Machine-learning estimates, not calculations

estimated r2SCAN+rVV10 predicts that hexagonal nickel arsenide (10-10) deposited on L21 Co2FeAl(110) has an ideal work of separation (W_sep) of 2.49 J/m².
estimated r2SCAN+rVV10 predicts that Fd-3m ScNi2(100) on Pnma NiGe(001) has an ideal work of separation (W_sep) of 3.38 J/m².
estimated r2SCAN+rVV10 gives tetragonal Ba3TiS5(001) deposited on cubic cadmium selenide (100) an ideal work of separation (W_sep) of 0.99 J/m².
estimated r2SCAN+rVV10 predicts that R-3m TlErS2(0001) on P-3m1 CaMg2As2(10-11) has an ideal work of separation (W_sep) of 0.27 J/m².
estimated r2SCAN+rVV10 predicts that hexagonal tantalum disilicide (10-11) deposited on 4H-CdBr2(0001) (remark: this method failed a lab check: work of separation) has an ideal work of separation (W_sep) of 0.24 J/m².
estimated r2SCAN+rVV10 gives D022 NbGa3(001) deposited on tetragonal barium molybdate (001) (remark: this method failed a lab check: work of separation) an ideal work of separation (W_sep) of 1.22 J/m².
estimated r2SCAN+rVV10 gives orthorhombic Pt3Ge2(101) deposited on MoSi2-type TaNi2(110) an ideal work of separation (W_sep) of 3.39 J/m².
estimated r2SCAN+rVV10 gives beryllium(0001) deposited on lithium aluminate (100) (remark: this method failed a lab check: a work of adhesion's change between two substrates) a separation work of 0.45 J/m².
estimated r2SCAN+rVV10 predicts that hexagonal YGa2(0001) deposited on trigonal nickel ditelluride (0001) has an ideal work of separation (W_sep) of 2.14 J/m².
estimated r2SCAN+rVV10 gives L12 ScRh3(100) deposited on B2 ErMg(111) an ideal work of separation (W_sep) of 4.07 J/m².
estimated r2SCAN+rVV10 predicts that pyrite-type copper disulfide (110) deposited on cubic ScPt3(100) has an ideal work of separation (W_sep) of 2.88 J/m².
estimated r2SCAN+rVV10 predicts that P6/mmm VB2(10-11) on Pnma SrZnO2(001) (remark: this method failed a lab check: work of separation) has an ideal work of separation (W_sep) of 1.57 J/m².
estimated r2SCAN+rVV10 predicts that C2/c LaNbO4(010) on Immm RbO(011) has an ideal work of separation (W_sep) of 0.39 J/m².
estimated r2SCAN+rVV10 gives hexagonal niobium nitride (10-10) deposited on defect chalcopyrite zinc indium selenide (001) (remark: this method failed a lab check: work of separation) an ideal work of separation (W_sep) of 0.59 J/m².
estimated r2SCAN+rVV10 predicts that Chevrel-phase Mo3Te4(01-12) deposited on B2 YAg(110) has an ideal work of separation (W_sep) of 1.55 J/m².
estimated r2SCAN+rVV10 gives tantalum nitride (11-20) [P-62m] deposited on rock-salt neodymium monotelluride (100) an ideal work of separation (W_sep) of 1.71 J/m².